# A fitted model's guesses for known or invented materials

Task: estimate the ML-r²SCAN+rVV10 result for V₂O₅(001) on a Ni₃C(01-12) substrate (remark: this method failed a lab check).
Answer: work of separation W_sep 1.83 J m⁻²

Q: What does ML-r²SCAN+rVV10 give for the Pb(001)/Hf-ended SrHfO₃(101) interface (remark: this method failed a lab check)?
A: The work of separation W_sep is 0.58 J m⁻².

Q: What does ML-r²SCAN+rVV10 give for a stack of two RhBrTe₄ monolayers (remark: this method failed a lab check)?
A: The ideal work of separation is 0.402 J m⁻².

Q: What does ML-r²SCAN+U+rVV10 give for C₄H₁₄N₂O₁₀Zr₂Sr₂ (space group P-1, triclinic) (remark: without LO-TO splitting)?
A: The highest Γ-point phonon frequency is 3706 cm-1.

Q: What does ML-r²SCAN+rVV10 give for RbSi2O4·4H2O (space group P3121)?
A: The estimated bandgap is 5.59 eV.

Q: What does ML-r2SCAN give for Ca₆Hf₇Zn₃B₆Pd₁₄ (space group Pma2, orthorhombic)?
A: The E_f is -0.69 eV per atom.

Q: What does ML-r²SCAN+rVV10 with HSE06 band edges give for monolayer HfS2 on Ir(100) (remark: this method failed a lab check)?
A: The electron Schottky barrier is 0.67 eV.

Task: estimate the ML-r²SCAN+rVV10 result for a-K₀.₁₉In₀.₁₈Te₀.₆₃ (remark: a learned potential made the glass).
Answer: gravimetric density 5.20 g/cm^3

Task: estimate the ML-r2SCAN result for intermetallic Ti₃MoIr₄ (space group Pm, monoclinic).
Answer: shear modulus G 102 GPa

Task: estimate the ML-r2SCAN result for crystalline Nb₃MoC₄ on top of a-Al₂O₃ (remark: a learned potential made the glass; this method failed a lab check).
Answer: EWF 4.10 eV

Task: estimate the ML-r²SCAN+U result for PdNb₂O₆ (palladium niobium oxide) (space group P-42₁m, tetragonal).
Answer: shear modulus G 70 GPa

Q: What does ML-r2SCAN give for amorphous SiO₂/HfO₂ with a mixed-oxide dipole layer (75% Ta, 25% Sm) (remark: a learned potential made the glass; this method failed a lab check; the HfO2 is largely crystalline)?
A: The threshold-voltage change (ΔVTH) is -0.194 V.

Task: estimate the ML-HSE06 result for the (110) facet of KBi₂CuSe₄ (potassium bismuth copper selenide) (space group Cmc2₁, orthorhombic) (from the bulk band edges).
Answer: VBM depth below vacuum 4.88 eV

Task: estimate the ML-r²SCAN+D3 result for amorphous Si66S34 (remark: a learned potential made the glass).
Answer: estimated Eg (without band tails) 1.81 eV

Q: What does ML-HSE06 give for CsEuNb2O7 (space group P4/mmm)?
A: The estimated bandgap is 2.65 eV.

Q: What does ML-r²SCAN+U give for WMoO4 (space group Cmmm) (at 300 K)?
A: The lattice thermal conductivity without isotope scattering is 41 W/(m·K).